Estimates for ideal, clean interfaces

surrogate r²SCAN+rVV10 gives a hexagonal MgTe(10-10)/tetragonal BaTe2(100) junction a work of separation (WoS) of 0.86 J/m².

surrogate r²SCAN+rVV10 gives a cubic Laves phase YRh2(111)/cubic Rb2O(110) junction (remark: this method failed a lab check: work of separation) a work of separation (WoS) of 1.67 J/m².

surrogate r²SCAN+rVV10 predicts that a tetragonal Ta3B2(110)/hexagonal Na3P(0001) junction (remark: this method failed a lab check: work of separation) has a work of separation (WoS) of 1.68 J/m².

surrogate r²SCAN+rVV10 gives a hexagonal Pt2Ge(11-21)/ferroelectric orthorhombic HfO2(210) junction (remark: this method failed a lab check: work of separation) a work of separation (WoS) of 1.31 J/m².

surrogate r²SCAN+rVV10 gives a cubic SrHg(100)/B2 TlCl(100) junction (remark: this method failed a lab check: work of separation) a work of separation (WoS) of 0.55 J/m².

surrogate r²SCAN+rVV10 gives an orthorhombic Ca2Si(011)/rhombohedral NdAlO3(10-14) junction a work of separation (WoS) of 1.31 J/m².

surrogate r²SCAN+rVV10 predicts that Pm-3m ScPt3(110) on Cmcm Sr3Sn2O7(100) (remark: this method failed a lab check: work of separation) has a work of separation (WoS) of 1.25 J/m².

surrogate r²SCAN+rVV10 predicts that I4/mcm Mo2B(101) on F-43m YPtSb(110) (remark: this method failed a lab check: work of separation) has a work of separation (WoS) of 3.1 J/m².

surrogate r²SCAN+rVV10 gives R-3c GaF3(01-12) on C2/c Ta2O5(110) a work of separation (WoS) of 0.69 J/m².

surrogate r²SCAN+rVV10 predicts that an orthorhombic Ag2SO4(011)/cubic Cs2PbCl6(110) junction has a work of separation (WoS) of 0.29 J/m².

surrogate r²SCAN+rVV10 predicts that Pm-3m ZrRh3(110) on F-43m ZnSe(110) (remark: this method failed a lab check: work of separation) has a work of separation (WoS) of 2.28 J/m².

surrogate r²SCAN+rVV10 gives a face-centered cubic Au(111)/CsCl-type TiRe(100) junction a work of separation (WoS) of 3.88 J/m².

surrogate r²SCAN+rVV10 predicts that an orthorhombic WP2(021)/tetragonal Zr2Si(211) junction has a work of separation (WoS) of 3.04 J/m².

surrogate r²SCAN+rVV10 gives P63/mmc InSe(0001) on Fm-3m LiF(100) a work of separation (WoS) of 0.21 J/m².

surrogate r²SCAN+rVV10 predicts that Pt(001)/AlN(10−10) (wurtzite structure) (remark: this method failed its lab check) has an interfacial cleavage energy of 3.04 J/m².

surrogate r²SCAN+rVV10 predicts that Mo(110) on MoSi2(110) (molybdenum disilicide structure) (remark: this method has passed no lab check, and failed one on pairs that react) has an interfacial cleavage energy of 4.73 J/m².

surrogate r²SCAN+rVV10 gives an orthorhombic ScGe(111)/monoclinic Ta2Te3(20-1) junction a work of separation (WoS) of 0.67 J/m².

surrogate r²SCAN+rVV10 predicts that a trigonal SiTe2(10-10)/hexagonal NiSb(0001) junction has a work of separation (WoS) of 2.39 J/m².

surrogate r²SCAN+rVV10 predicts that a monoclinic ScTaO4(010)/orthorhombic BeSiN2(010) junction has a work of separation (WoS) of 2.59 J/m².

surrogate r²SCAN+rVV10 gives an orthorhombic SrV2O6(100)/trigonal SrMg2N2(0001) junction a work of separation (WoS) of 0.57 J/m².

surrogate r²SCAN+rVV10 predicts that an orthorhombic Zr3AlN(001)/rhombohedral AgScO2(0001) junction (remark: this method failed a lab check: work of separation) has a work of separation (WoS) of 2.53 J/m².

surrogate r²SCAN+rVV10 predicts that a B1 HoAs(100)/orthorhombic PtGe2(110) junction has a work of separation (WoS) of 1.26 J/m².

surrogate r²SCAN+rVV10 predicts that a face-centered cubic Pb(100)/cubic LuMg(100) junction has a work of separation (WoS) of 1.96 J/m².

surrogate r²SCAN+rVV10 gives an orthorhombic CrB(010)/B2 NdHg(100) junction a work of separation (WoS) of 3.6 J/m².

surrogate r²SCAN+rVV10 predicts that a cubic LaH2(111)/hexagonal WC(10-11) junction has a work of separation (WoS) of 2.55 J/m².

surrogate r²SCAN+rVV10 predicts that a face-centered cubic Au(111)/tetragonal Ga2Te5(121) junction (remark: this method failed a lab check: work of separation) has a work of separation (WoS) of 0.98 J/m².

surrogate r²SCAN+rVV10 predicts that a cubic Ca(100)/tetragonal VNi3(001) junction has a work of separation (WoS) of 2.37 J/m².

surrogate r²SCAN+rVV10 gives a cubic Fe(100)/tetragonal Rb2CaH4(001) junction (remark: this method failed a lab check: work of separation) a work of separation (WoS) of 0.29 J/m².

surrogate r²SCAN+rVV10 predicts that a hexagonal TiB2(10-12)/cubic RhSi(110) junction has a work of separation (WoS) of 3.59 J/m².

surrogate r²SCAN+rVV10 predicts that a tetragonal MoO2(001)/tetragonal Ti5Si4(001) junction has a work of separation (WoS) of 3.7 J/m².

surrogate r²SCAN+rVV10 gives a cubic HfC(100)/rhombohedral HgIn(11-20) junction a work of separation (WoS) of 1.28 J/m².

surrogate r²SCAN+rVV10 predicts that Pm-3m ScAl3(100) on I41/amd HfSiO4(110) (remark: this method failed a lab check: work of separation) has a work of separation (WoS) of 1.18 J/m².